Cs2ZrAs2S6 (space group P-3) / ML-r²SCAN+rVV10 / valence-band hole effective mass within the ab plane: 1.39 m0
Na2TlGdBr6 (space group R3) / ML-r²SCAN+rVV10 / valence-band hole effective mass within the ab plane: 2.92 m0
Cs4RbAg3F8 (space group R-3m) / ML-r²SCAN / valence-band hole effective mass within the ab plane: 14.3 m0
Cs7Rb7Y3H28WN19 (space group R3m) / ML-r²SCAN / valence-band hole effective mass within the ab plane: 13.3 m0
AgMn3Se4 (space group P42/m) / ML-r²SCAN / valence-band hole effective mass within the ab plane: 2.41 m0
Rb3CaNp2O9 (space group P3m1) / ML-r²SCAN+U / valence-band hole effective mass within the ab plane: 19.9 m0
Sn3CaP2N6 (space group P-3m1) / ML-r²SCAN / valence-band hole effective mass within the ab plane: 0.73 m0
Li2AlGaTe4 (space group I-4) / ML-r²SCAN / valence-band hole effective mass within the ab plane: 0.74 m0